Machine-learning estimates, not calculations

Formula & Functional & Remark & Result \\
\hline
I4/mmm TiGa3(101) on Immm K2PtS2(011) & ML-predicted r²SCAN+rVV10 & this method failed a lab check: work of separation & interface separation energy 0.65 J m-2 \\
TaO2(100) on a Cd(10-10) substrate & ML-predicted r²SCAN+rVV10 & - & interface separation energy 0.52 J m-2 \\
ScSe(100) on a HgIn(01-12) substrate & ML-predicted r²SCAN+rVV10 & - & interface separation energy 0.98 J m-2 \\
Ca3AsN(100) on a SrIn2O4(001) substrate & ML-predicted r²SCAN+rVV10 & - & interface separation energy 1.11 J m-2 \\
P42/mnm CrO2(100) on Fm-3m NbC(100) & ML-predicted r²SCAN+rVV10 & - & interface separation energy 1.94 J m-2 \\
PtS2(0001) on a BaBiO3(001) substrate & ML-predicted r²SCAN+rVV10 & - & interface separation energy 0.36 J m-2 \\
YPd3(100) on a Mo2B(211) substrate & ML-predicted r²SCAN+rVV10 & - & interface separation energy 3.76 J m-2 \\
Co2Si(001) on a Si(100) substrate & ML-predicted r²SCAN+rVV10 & this method failed a lab check: work of separation & interface separation energy 4.15 J m-2 \\
FeNi(001) on a TiN(100) substrate & ML-predicted r²SCAN+rVV10 & - & interface separation energy 2.98 J m-2 \\
TlInSe2(110) on a trigonal La2O3(0001) substrate & ML-predicted r²SCAN+rVV10 & - & interface separation energy 0.52 J m-2 \\
AlWO4(20-1) on a rhombohedral Al2O3(01-12) substrate & ML-predicted r²SCAN+rVV10 & - & interface separation energy 0.69 J m-2 \\
Pm-3m PrHg(110) on Fm-3m LaTe(100) & ML-predicted r²SCAN+rVV10 & - & interface separation energy 1.09 J m-2 \\
IrAs3(100) on a SrSe(100) substrate & ML-predicted r²SCAN+rVV10 & - & interface separation energy 0.49 J m-2 \\
TiO2-terminated SrTiO3(001) (cubic perovskite type) covered by Al(111) & ML-predicted r²SCAN+rVV10 & this method failed a lab check: a work of adhesion's change between two substrates & work of interfacial separation per unit area 1.37 J m-2 \\
Co2FeAl(100) on a Ba2NF(10-14) substrate & ML-predicted r²SCAN+rVV10 & this method failed a lab check: work of separation & interface separation energy 2.24 J m-2 \\
monoclinic MoO2(100) on a NaNO3(0001) substrate & ML-predicted r²SCAN+rVV10 & this method failed a lab check: work of separation & interface separation energy 0.91 J m-2 \\
HgIn(10-14) on a HoTe(100) substrate & ML-predicted r²SCAN+rVV10 & - & interface separation energy 1.16 J m-2 \\
Ta2Si(101) (CuAl2 type) covered by Ti(0001) & ML-predicted r²SCAN+rVV10 & this method has passed no lab check, and failed one on pairs that react & work of interfacial separation per unit area 4.81 J m-2 \\
Pm-3m ThTe(111) on I4/mmm WSi2(110) & ML-predicted r²SCAN+rVV10 & - & interface separation energy 2.73 J m-2 \\
Ag(100) on a MgGeAs2(110) substrate & ML-predicted r²SCAN+rVV10 & this method failed a lab check: work of separation & interface separation energy 1.23 J m-2 \\
Im-3m Cr(110) on Fm-3m Cu(111) & ML-predicted r²SCAN+rVV10 & - & interface separation energy 3.59 J m-2 \\
I4/m Hf5Te4(110) on I-42m Cu2CdSnTe4(101) & ML-predicted r²SCAN+rVV10 & this method failed a lab check: work of separation & interface separation energy 0.99 J m-2 \\
CoGa3(001) on a TiW(100) [bcc (100)] substrate & ML-predicted r²SCAN+rVV10 & - & interface separation energy 4.03 J m-2 \\
I-43d Sc4C3(100) on Fm-3m NaI(100) & ML-predicted r²SCAN+rVV10 & - & interface separation energy 0.6 J m-2 \\